amorphous germanium-arsenic-tellurium-selenium (6 at.% Ge, 31 at.% As, 15 at.% Te and 48 at.% Se) was studied in ML-r²SCAN+rVV10 (remark: a learned potential made the glass), where its formation energy E_f equals -0.03 eV atom⁻¹.